# Surrogate-model predictions for known or invented materials (not first-principles results)

Calculations on amorphous Zr63La23Hf14 oxide with ML-r²SCAN+rVV10 (remark: a learned potential made the glass) yield a density of 6.2 g/cm³.